Estimates from a network trained on simulations:

We ran ML-r2SCAN on LiZnAsO4 [#26] and found that its clamped-ion dielectric permittivity ε(∞) is 3.02. We ran ML-HSE06 on Ni(BH4)2 [#118] and found that its clamped-ion dielectric permittivity ε(∞) is 3.00. We ran ML-r2SCAN on tin dibromide [#62] and found that its r2SCAN electronic dielectric constant is 5.31. We ran ML-r2SCAN on Mg4Zr3SiO12 [Pbcn] and found that its r2SCAN electronic dielectric constant is 3.64.